Estimates, from a fitted model

Columns: ML-estimated heat of formation [eV/atom]; ML-estimated bulk modulus [GPa]; ML-estimated thermal conductivity k [W/mK]; ML-estimated Debye characteristic temperature [kelvin]; ML-estimated highest phonon frequency [cm⁻¹]
Co₂RhSi -0.42, 246, 29.0, 401, 330
BaLaO3 -3.21, 93, 2.23, 312, 550
Sc8Sb3 [C2/m] -0.77, 69, 4.47, 317, 260
BaNa₂O₉Re₂ -2.15, 35.1, 1.64, 256, 960
As₃Hf -0.65, 105, 6.6, 320, 240
Al4Ni -0.32, 106, 39.5, 488, 390
F₄O₂Si₆ -1.87, 34.1, 5.2, 401, 840
Zr₀.₉₅Ti₀.₀₅O₂ -3.76, 176, 4.78, 588, 750
AgCS 0.18, 38.8, 0.84, 208, 1500
Al₄CdO₈Pb -2.79, 93, 2.55, 413, 920
YAl4Co -0.52, 103, 14.3, 505, 380
Sc2Zn8Se8S3 -1.13, 58, 2.07, 260, 340
NiTl₃ [Im3̄] 0.06, 49.2, 15.9, 133, 160
TeBr2 -0.32, 13.2, 0.97, 125, 220
F₄GaNa -3.01, 51, 3.68, 372, 610
BiLi₂ -0.55, 29.9, 15.0, 201, 330